Estimated by a model fitted to DFT

surrogate r²SCAN gives silicon interstitial migration in diamond-cubic germanium (q=+1) a migration barrier of 0.86 eV.